Machine-learning estimates, not calculations

Crystal & Method & Remark & Result \\
\hline
Nd$_2$O$_2$Se(0001) (P$\bar{3}$m1) on top of AlInP$_2$(100) (P$\bar{4}$m2) [zincblende (110)] & ML-r²SCAN+rVV10 & - & work per unit area to separate the interface into two free surfaces 0.82 J/m2 \\
Zn(0001) (P6$_3$/mmc) on top of WC(10$\bar{1}$0) (P$\bar{6}$m2) & ML-r²SCAN+rVV10 & - & work per unit area to separate the interface into two free surfaces 2.02 J/m2 \\
CuScS$_2$(11$\bar{2}$0) (P3m1) on top of CaBr$_2$(010) (Pnnm) & ML-r²SCAN+rVV10 & - & work per unit area to separate the interface into two free surfaces 0.65 J/m2 \\
K$_2$MgH$_4$(001) (I4/mmm) on top of Cu$_2$HgSiTe$_4$(001) (I$\bar{4}$2m) & ML-r²SCAN+rVV10 & - & work per unit area to separate the interface into two free surfaces 0.59 J/m2 \\
Pmmn CrSBr(001) on P4/nmm BaHI(001) & ML-r²SCAN+rVV10 & - & work per unit area to separate the interface into two free surfaces 0.22 J/m2 \\
B-terminated MgB$_2$(10$\bar{1}$4)–Ti(0001) interface & ML-r²SCAN+rVV10 & this method has passed no lab check, and failed one on pairs that react & reversible work per unit area to separate the interface into two free surfaces 3.57 J/m2 \\
Pm-3m FeCo(110) on Pn-3m SiC2N4(110) & ML-r²SCAN+rVV10 & this method failed a lab check: work of separation & work per unit area to separate the interface into two free surfaces 0.78 J/m2 \\
TiSi$_2$(010) (Fddd) on top of SiSe$_2$(010) (Ibam) & ML-r²SCAN+rVV10 & this method failed a lab check: work of separation & work per unit area to separate the interface into two free surfaces 0.73 J/m2 \\
Fm-3m Cu(111) on 4H SiC(0001)A & ML-r²SCAN+rVV10 & this method failed a lab check: work of separation & work per unit area to separate the interface into two free surfaces 3.43 J/m2 \\
Ag$_3$Sn(001) (Pmmn) on top of Bi$_4$Se$_3$(0001) (R$\bar{3}$m) & ML-r²SCAN+rVV10 & - & work per unit area to separate the interface into two free surfaces 0.62 J/m2 \\
NdZn(110) (Pm$\bar{3}$m) on top of Xe(110) (Fm$\bar{3}$m) & ML-r²SCAN+rVV10 & this method failed a lab check: work of separation & work per unit area to separate the interface into two free surfaces 0.26 J/m2 \\
GeTe(100) (Fm$\bar{3}$m) on top of KBr(100) (Fm$\bar{3}$m) & ML-r²SCAN+rVV10 & - & work per unit area to separate the interface into two free surfaces 0.19 J/m2 \\
AlSb(110) (F$\bar{4}$3m) on top of CdS(100) (F$\bar{4}$3m) & ML-r²SCAN+rVV10 & - & work per unit area to separate the interface into two free surfaces 0.95 J/m2 \\
Zr$_2$InN(0001) (P6$_3$/mmc) on top of CuInSe$_2$(101) (I$\bar{4}$2d) & ML-r²SCAN+rVV10 & this method failed a lab check: work of separation & work per unit area to separate the interface into two free surfaces 3.03 J/m2 \\
α-silicon nitride-structured Si$_3$N$_4$(0001)–Zr(0001) interface & ML-r²SCAN+rVV10 & this method failed its lab check & reversible work per unit area to separate the interface into two free surfaces 3.33 J/m2 \\
Sc$_2$Si$_2$O$_7$(110)–Fe(110) interface & ML-r²SCAN+rVV10 & this method failed a lab check: a work of adhesion's change between two substrates & reversible work per unit area to separate the interface into two free surfaces 1.22 J/m2 \\